Properties predicted by machine learning for possibly hypothetical materials (not simulated directly):

Calculations on PtSc2Ge [Fm-3m] with ML-r2SCAN yield an absorption cross section per unit volume of a small sphere in water from 400 to 700 nm of 16.1 μm²/μm³.
Calculations on InAuEu [Pnma] with ML-r2SCAN yield an absorption cross section per unit volume of a small sphere in water from 400 to 700 nm of 20.4 μm²/μm³.